| crystal | space group | method | absorption cross section per particle volume (C_abs/V) for a small sphere immersed in water, 700 to 1350 nm [μm²/μm³] |
|---|---|---|---|
| orthorhombic Ba2La2Sr | Cmmm, no. 65 | ML-DFT (r2SCAN) | 6.35 |
| tetragonal CaFPd5Si2 | P4/mmm, no. 123 | ML-DFT (r2SCAN) | 5.26 |
| Ca2InAl3 | Cm | ML-DFT (r2SCAN) | 3.99 |
| trigonal NiSn6Y2 | P-3m1, no. 164 | ML-DFT (r2SCAN) | 3.67 |